Machine-learning estimates, not calculations

- Pnma PtSi (101) on a R$\bar{3}$m KHoS$_{2}$ (0001) substrate: ML-predicted r²SCAN+rVV10 (remark: this method failed a lab check: work of separation) separation work 0.42 J m-2
- Pnma GaO$_{2}$H (100) on a R$\bar{3}$m Ba$_{3}$Nb$_{2}$O$_{8}$ (01$\bar{1}$2) substrate: ML-predicted r²SCAN+rVV10 separation work 0.69 J m-2
- Ibam V6Si5(010) on P-3m1 Sc2C(0001): ML-predicted r²SCAN+rVV10 separation work 3.43 J m-2
- C2/m Nb$_{2}$Se (001) on an Im$\bar{3}$m Mo (100) substrate: ML-predicted r²SCAN+rVV10 separation work 2.73 J m-2
- Fm$\bar{3}$m ScSe (100) on a Fm$\bar{3}$m NdSe (100) substrate: ML-predicted r²SCAN+rVV10 separation work 0.68 J m-2
- I4/mmm Pt$_{2}$Si (100) on a Pa$\bar{3}$ RuSe$_{2}$ (100) substrate: ML-predicted r²SCAN+rVV10 (remark: this method failed a lab check: work of separation) separation work 1.75 J m-2
- P-3m1 Mg3Sb2(0001) on Pnma PbBr2(001): ML-predicted r²SCAN+rVV10 separation work 0.63 J m-2
- F-43m GaAs(111)B on R-3m Sr2NI(0001): ML-predicted r²SCAN+rVV10 separation work 0.19 J m-2
- Fm-3m Ir(110) on I4/mcm TiSb2(110): ML-predicted r²SCAN+rVV10 separation work 4.04 J m-2
- P4/mmm NbRu (111) on a P6$_{3}$/mmc Be (0001) substrate: ML-predicted r²SCAN+rVV10 separation work 4.62 J m-2
- P4$_{2}$/mnm Ti$_{2}$N (210) on a P4/mbm Nb$_{3}$B$_{2}$ (111) substrate: ML-predicted r²SCAN+rVV10 separation work 4.64 J m-2
- Pd$_{2}$Si (10$\bar{1}$1) with a La (111) overlayer: ML-predicted r²SCAN+rVV10 (remark: this method has passed no lab check, and failed one on pairs that react) ideal work of separation (W$_{sep}$) 3.03 J m-2
- Rh(001) on B-ended YB2(0001) (aluminium diboride structure): ML-predicted r²SCAN+rVV10 (remark: this method has passed no lab check, and failed one on pairs that react) ideal work of separation (W$_{sep}$) 6.26 J m-2
- P6/mmm TaB$_{2}$ (10$\bar{1}$1) on a Pna2$_{1}$ BeSiN$_{2}$ (100) substrate: ML-predicted r²SCAN+rVV10 (remark: this method failed a lab check: work of separation) separation work 2.24 J m-2
- R32 Ni$_{3}$Se$_{2}$ (11$\bar{2}$0) on a P3$_{2}$21 SiO$_{2}$ (01$\bar{1}$1) substrate: ML-predicted r²SCAN+rVV10 (remark: this method failed a lab check: work of separation) separation work 1.87 J m-2
- Fm$\bar{3}$m HoTe (100) on a Fm$\bar{3}$m Pt (110) substrate: ML-predicted r²SCAN+rVV10 separation work 3.22 J m-2
- Pm$\bar{3}$m YAg (110) on an Imma BaPbO$_{3}$ (100) substrate: ML-predicted r²SCAN+rVV10 (remark: this method failed a lab check: work of separation) separation work 4.91 J m-2
- Pnnm PtGe$_{2}$ (110) on an I4/mmm Th$_{2}$N$_{2}$Te (103) substrate: ML-predicted r²SCAN+rVV10 (remark: this method failed a lab check: work of separation) separation work 1.01 J m-2
- I4$_{1}$/amd TbPO$_{4}$ (110) on a P4$_{2}$/mmc PtS (110) substrate: ML-predicted r²SCAN+rVV10 separation work 0.64 J m-2
- Pa$\bar{3}$ CuS$_{2}$ (100) on a Pnma PtGe (001) substrate: ML-predicted r²SCAN+rVV10 separation work 1.03 J m-2
- RuAl(110) on BaO(110) (rock salt structure): ML-predicted r²SCAN+rVV10 (remark: this method failed a lab check: a work of adhesion's change between two substrates) ideal work of separation (W$_{sep}$) 1.25 J m-2
- I4/mcm Hf$_{2}$Ge (101) on a P6$_{3}$mc KSnAs (10$\bar{1}$0) substrate: ML-predicted r²SCAN+rVV10 (remark: this method failed a lab check: work of separation) separation work 1.29 J m-2
- I4/mcm Mo$_{5}$Si$_{3}$ (100) on a Fm$\bar{3}$m KCl (100) substrate: ML-predicted r²SCAN+rVV10 (remark: this method failed a lab check: work of separation) separation work 0.78 J m-2
- YVO$_{4}$ (100) with a TiN (001) overlayer: ML-predicted r²SCAN+rVV10 (remark: this method failed a lab check: a work of adhesion's change between two substrates) ideal work of separation (W$_{sep}$) 1.16 J m-2